Estimated by a model fitted to DFT

a Pm-3m LaMg (110)/Pm-3m AuZn (110) stack was studied in ML-r2SCAN+rVV10, where its work of separation equals 2.51 J/m².
Within ML-r2SCAN+rVV10, Be (0001) on top of Ru-terminated RuSi (111) (caesium chloride structure) (remark: this method has passed no lab check, and failed one on pairs that react) is found to have a work of separation of 3.75 J/m².
Within ML-r2SCAN+rVV10, Sr (001) on top of Al-terminated Nb$_{2}$AlC (0001) (211 MAX structure) (remark: this method has passed no lab check, and failed one on pairs that react) is found to have a work of separation of 1.55 J/m².
Within ML-r2SCAN+rVV10, a Fm-3m PmPo (100)/R3m NiS (02-21) stack is found to have a work of separation of 1.56 J/m².
Within ML-r2SCAN+rVV10, a P6$_{3}$mc BeO (0001)A/Pnnm RuAs$_{2}$ (010) stack is found to have a work of separation of 1.16 J/m².
Ni (111) on top of W$_{2}$B (101) (CuAl2 structure) was studied in ML-r2SCAN+rVV10 (remark: this method has passed no lab check, and failed one on pairs that react), where its work of separation equals 5.01 J/m².
Within ML-r2SCAN+rVV10, Zr (0001) on top of NbB (111) (CrB structure) (remark: this method has passed no lab check, and failed one on pairs that react) is found to have a work of separation of 4.53 J/m².
Within ML-r2SCAN+rVV10, a P6/mmm LaZn$_{5}$ (11-21)/Fm-3m SrS (100) stack (remark: this method failed a lab check: work of separation) is found to have a work of separation of 0.68 J/m².
an I4/mcm Mo$_{2}$B (211)/Fm-3m ThSe (100) stack was studied in ML-r2SCAN+rVV10, where its work of separation equals 2.64 J/m².
Within ML-r2SCAN+rVV10, Pm-3m MgAg(100) on Fm-3m ThGe(100) is found to have a work of separation of 1.62 J/m².
Within ML-r2SCAN+rVV10, a Fm-3m Co (100)/Pm-3m LuPd (100) stack is found to have a work of separation of 3.64 J/m².
an Im-3m Cr (110)/P-3m1 Ta$_{2}$C (01-11) stack was studied in ML-r2SCAN+rVV10, where its work of separation equals 4.02 J/m².
Within ML-r2SCAN+rVV10, P63/mmc Hf2S(10-10) on Fm-3m Li2S(111) (remark: this method failed a lab check: work of separation) is found to have a work of separation of 0.48 J/m².